## Sc$_{2}$Ni$_{4}$SiAl (P$\bar{3}$m1)
ML-r²SCAN results
energy width ΔE of the hyperbolic window: 0.000 eV

## GaTaO$_{2}$ (gallium tantalum oxide) (Pmm2)
ML-r²SCAN results
energy width ΔE of the hyperbolic window: 1.036 eV

## Zr$_{4}$Ta$_{3}$Mn$_{3}$Fe$_{6}$Pd$_{27}$ (P4/mmm)
ML-r²SCAN results
energy width ΔE of the hyperbolic window: 0.000 eV

## intermetallic OsRh$_{2}$Ir$_{3}$ (Cmmm)
ML-r²SCAN results
energy width ΔE of the hyperbolic window: 0.000 eV

## Y$_{10}$Ga$_{15}$P$_{2}$N$_{3}$ (Cm)
ML-r²SCAN results
energy width ΔE of the hyperbolic window: 0.000 eV

## La2MgZn4As3 (P-4m2)
ML-r²SCAN results
energy width ΔE of the hyperbolic window: 0.000 eV

## Bi$_{21}$Pb$_{7}$Se$_{6}$ (bismuth lead selenide) (P2)
ML-r2SCAN+rVV10 results
energy width ΔE of the hyperbolic window: 0.000 eV

## La3Zn4Sn2 (C2/m)
ML-r²SCAN results
energy width ΔE of the hyperbolic window: 0.000 eV

## MnOsGe (manganese osmium germanide) (C2/m)
ML-r²SCAN results
energy width ΔE of the hyperbolic window: 0.000 eV

## intermetallic Sr$_{3}$Zn$_{2}$Ga$_{8}$Sn$_{3}$ (P4$_{1}$)
ML-r²SCAN results
energy width ΔE of the hyperbolic window: 0.000 eV

## intermetallic Zn$_{12}$AgIr$_{2}$Rh$_{6}$ (I4/mmm)
ML-r²SCAN results
energy width ΔE of the hyperbolic window: 0.000 eV

## intermetallic Au$_{3}$Ru$_{3}$Co$_{2}$ (Pmmm)
ML-r²SCAN results
energy width ΔE of the hyperbolic window: 0.000 eV

## Ni4Be2Ge (Cmmm)
ML-r²SCAN results
energy width ΔE of the hyperbolic window: 0.000 eV

## La$_{2}$Sc$_{4}$In$_{6}$Ni$_{3}$Ag$_{3}$ (Fmmm)
ML-r²SCAN results
energy width ΔE of the hyperbolic window: 0.000 eV

## LaPdAuSb$_{2}$ (lanthanum palladium gold antimonide) (P4/nmm)
ML-r²SCAN results
energy width ΔE of the hyperbolic window: 0.000 eV

## intermetallic Sc$_{2}$NiZn$_{16}$ (R3m)
ML-r²SCAN results
energy width ΔE of the hyperbolic window: 0.000 eV

## intermetallic Ca$_{2}$RhPt$_{4}$Al$_{3}$ (P$\bar{4}$m2)
ML-r²SCAN results
energy width ΔE of the hyperbolic window: 0.000 eV

## Sc$_{3}$Ta$_{3}$Ti$_{6}$TcIr$_{2}$ (R3m)
ML-r²SCAN results
energy width ΔE of the hyperbolic window: 0.000 eV

## Ca3AuPd3 (C2/m)
ML-r²SCAN results
energy width ΔE of the hyperbolic window: 0.000 eV

## Ga5Ni6Sn2Sb3 (P2/c)
ML-r²SCAN results
energy width ΔE of the hyperbolic window: 0.000 eV

## intermetallic V$_{3}$Fe$_{9}$Pt$_{5}$Rh$_{3}$ (I$\bar{4}$m2)
ML-r²SCAN results
energy width ΔE of the hyperbolic window: 0.000 eV

## intermetallic Sc$_{2}$PtAu$_{3}$ (Cmmm)
ML-r²SCAN results
energy width ΔE of the hyperbolic window: 0.000 eV

## intermetallic NiCu$_{5}$Au$_{6}$ (Immm)
ML-r²SCAN results
energy width ΔE of the hyperbolic window: 0.000 eV

## Y$_{2}$Cu$_{3}$Si$_{4}$ (yttrium copper silicide) (Cmce)
ML-r²SCAN results
energy width ΔE of the hyperbolic window: 0.000 eV